## CaCuN2O7 (P21/c, No. 14)
ML-r2SCAN and HSE06 results
static dielectric constant ε0: 6.39

## BaS4SiSr (P21/m, No. 11)
ML-r2SCAN+rVV10 results
mh*: 0.99 m₀

## barium iron tantalum oxide Ba2FeTaO6 (P21/c, No. 14), Ba vacancy diffusion, ion charge: 2, path: the easiest
ML-HSE06 on a learned potential's paths results
Em: 3.80 eV

## double perovskite NdO6RuSr2
ML-HSE06 results
electronic dielectric constant: 4.80

## melt-quenched amorphous germanium-silicon-tellurium (45 at.% Ge, 29 at.% Si and 26 at.% Te)
ML-r2SCAN+rVV10 results
remark: a learned potential made the glass
ΔEf: 0.13 eV per atom

## V-Cu-Zn compound VCuZn (P63/mmc, No. 194), (10-13) face
ML-r²SCAN results
electron work function: 4.21 eV

## ordered SrTe0.5Se0.5 (P-4m2, No. 115), point defect Te_Sr
ML-DD-RSH-CAM results
remark: further charges may be stable
trap level Et − Ev (+/0): 1.03 eV

## Hf2TcRh (Fm-3m)
ML-r²SCAN results
remark: without LO-TO splitting
maximum zone-center phonon frequency (no LO-TO splitting): 213 cm⁻¹

## strontium arsenide SrAs (C2/m, No. 12)
ML-HSE06 results
estimated energy band gap: 0.36 eV

## SrScCu10 (Pmmm)
ML-r²SCAN results
free-carrier plasma frequency: 5.14 eV

## lanthanum zirconium sulfide La2ZrS5 (Amm2, No. 38)
ML-r²SCAN results
optical dielectric constant calculated with r2SCAN: 8.3

## Ag3B7ClO13 (P1, No. 1)
ML-r²SCAN results
average lattice thermal conductivity κL at 300 K without isotope scattering (Boltzmann transport equation, r2SCAN): 2.41 W m⁻¹ K⁻¹